Predictions of a model fitted to DFT for real and hypothetical materials (not simulated directly).

Task: estimate the ML-r2SCAN+rVV10 result for TiNa4Cs2Se6 in No. 14.
Answer: hole effective mass mp* 5 m_e

Q: What does ML-DFT-r2SCAN give for ScSi2Rh9 in No. 123?
A: The formation energy is -0.5 eV atom⁻¹.